ML-r2SCAN+rVV10 gives amorphous Te84Ge16 oxide (remark: a learned potential made the glass) a volumetric mass density of 5.42 g cm⁻³.